Estimated by a model fitted to DFT

According to estimated HSE06, the (F_O + Fᵢ) complex in ordered Hf₀.₅Zr₀.₅O₂ in #7 (ordered alloy) (remark: shallow levels aren't counted) has a charge-state transition level (0/2-) under the CBM of 0.33 eV. According to ML-predicted HSE06, interstitial Li adjacent to interstitial vanadium in beta-gallia in #12 (remark: shallow levels aren't counted) has a charge-state transition level (2+/+) referenced to the VBM of 3.58 eV. According to ML-estimated HSE06, the (N_C + Si_C) complex in cubic diamond (carbon) (remark: shallow levels aren't counted) has a charge-state transition level (0/-) referenced to the VBM of 4.3 eV. At the estimated HSE06 level, the (Gaᵢ + Liᵢ) complex in zinc-blende gallium(III) arsenide (remark: shallow levels aren't counted) shows a charge-state transition level (2+/0) referenced to the VBM of 1.19 eV. According to surrogate HSE06, Zr-site Hf adjacent to interstitial vanadium in monoclinic zirconium oxide in #14 has an E_bind for Fermi energy at the conduction band edge (positive if bound) of 0.1 eV. At the ML-predicted HSE06 level, Sn on C's site next to interstitial H in 4H-SiC in P63mc shows an E_bind for Sn_C⁰ + Hᵢ⁺ → (Sn_C–Hᵢ)⁺ (positive if bound) of 0.76 eV. At the surrogate HSE06 level, the (N_O + Ni_La) complex in hexagonal lanthanum(III) oxide (remark: shallow levels aren't counted) shows a charge-state transition level (2-/3-) referenced to the VBM of 4.3 eV. According to ML-HSE06, the (Crᵢ + Naᵢ) complex in wurtzite aluminium nitride (remark: shallow levels aren't counted) has a charge-state transition level (4+/3+) referenced to the VBM of 0.17 eV. At the ML-estimated HSE06 level, the (Cᵢ + Crᵢ) complex in rutile germanium oxide shows an E_bind for neutral defects (positive if bound) of 1.98 eV. According to ML-estimated HSE06, the (La_Be + V_O) complex in wurtzite beryllia in #186 has an E_bind for La_Be⁻ + V_O⁻ → (La_Be–V_O)²⁻ (positive if bound) of 5.88 eV. At the ML-HSE06 level, Sn on Si's site next to interstitial Fe in diamond cubic Si in Fd-3m shows an E_bind for Sn_Si⁰ + Feᵢ⁺ → (Sn_Si–Feᵢ)⁺ (positive if bound) of 0.04 eV. At the surrogate HSE06 level, the (Feᵢ + Nᵢ) complex in 2H-tungsten disulphide in #194 shows an E_bind for Fermi energy at the valence band edge (positive if bound) of 0.64 eV. At the surrogate HSE06 level, the (Ag_Si + Naᵢ) complex in β-trisilicon tetranitride (remark: shallow levels aren't counted) shows a charge-state transition level (0/-) referenced to the VBM of 1.48 eV. According to ML-predicted r²SCAN, migration of the C_O–V_O pair in rock-salt magnesia (charge state +2) has a migration barrier of 2.85 eV. According to ML-predicted r²SCAN, Gaᵢ diffusion in garnet Y₃Al₅O₁₂ (charge state +3) has a migration barrier of 0.93 eV. According to ML-HSE06, Reᵢ diffusion in bulk 2H-molybdenum(IV) sulfide (charge state +1) has a migration barrier of 1.43 eV.